{"compound": "SrHfV2Se8", "space_group": "C2/m", "method": "ML-r²SCAN", "cohesive energy Ec [eV/atom]": 4.3}
{"compound": "MgHgCd2S4", "space_group": "No. 121", "method": "ML-r2SCAN+rVV10 and r2SCAN", "electron effective mass including polaronic renormalisation [m_0]": 0.21}
{"compound": "ZrSn(AsO4)2", "space_group": "No. 9", "method": "ML-r²SCAN", "DOS effective mass m*_DOS (holes) [m_0]": 6}
{"compound": "Ba9Cu3Pt27Rh2Au3", "space_group": "R3m", "method": "ML-r²SCAN", "avg. Im ε_inter for λ from 800 to 2500 nm": 40}
{"compound": "Ba2HfTiN4", "space_group": "No. 99", "method": "ML-r²SCAN", "largest longitudinal piezoelectric stress constant [C m⁻²]": 0.9}
{"compound": "NaB6C", "space_group": "Amm2", "method": "ML-r²SCAN", "total IR intensity [km/mol]": 964}
{"compound": "Ni6Zn5Ge", "space_group": "Cm", "method": "ML-r²SCAN", "K [GPa]": 169}
{"compound": "MgSc3FeSn3Rh7", "space_group": "C2/m", "method": "ML-r²SCAN", "average sound velocity [km/s]": 3.1}
{"compound": "InV2O5", "space_group": "No. 63", "method": "ML-r²SCAN", "bulk-to-shear modulus ratio": 2.6}
{"compound": "Ba2ThTcO6", "space_group": "No. 225", "method": "ML-r2SCAN shifted to the HSE06 gap", "Vd": 22}
{"compound": "RbTl2AlSe3", "space_group": "No. 11", "method": "ML-r2SCAN + spin-orbit coupling", "CB spin splitting [meV]": 0}
{"compound": "Y11ThTa3TcO28", "space_group": "No. 3", "method": "ML-HSE06", "estimated lowest direct bandgap including spin-orbit interaction [eV]": 3.5}
{"compound": "La5Sb4S", "space_group": "No. 87", "method": "ML-r²SCAN", "cohesive energy Ec [eV/atom]": 5.0}
{"compound": "CuZn(110) on CaO(001) (rock salt structure)", "method": "ML-r2SCAN+rVV10", "remark": "this method failed a lab check", "effective work of adhesion min(W_sep, 2γ_metal) [J/m2]": 0.8}
{"compound": "CaCo2P2", "space_group": "No. 1", "method": "ML-r²SCAN", "ν": 0.23}
{"compound": "Ca4PdZn3", "space_group": "Pmm2", "method": "ML-r²SCAN", "ρλ product along the least favorable axis [×10⁻¹⁶ Ω m²]": 28}